Surrogate-model predictions

m-HfO2, substitutional Se on the O site immediately neighbouring a single H interstitial by ML-estimated HSE06 (remark: shallow levels aren't counted) → charge transition level (+1/-1) below the conduction band minimum 1.65 eV